Calculated results with some random noise added

[approximate HSE] beta-Ga2O3 (C2/m), Al on Ga's site next to interstitial O: binding energy (n-type limit, EF = Ec, isolated defects minus complex) = 0.14 eV